ML estimates for materials that may not exist

When Sc2V5Al in Amm2 is calculated with ML-DFT-r2SCAN, the absorption of a small sphere in water (700 to 1350 nm) is 4.43 μm²/μm³.